ML estimates for real and hypothetical materials:

We ran ML-r2SCAN on monoclinic BaV₃Fe₄Si₂Ni₆ in Cm and found that its bulk modulus B is 118 GPa.

When tetragonal Ba₈Y₇ZnNi₈ in P4̄ is calculated with ML-r²SCAN+rVV10, the bulk modulus B is 24.3 GPa.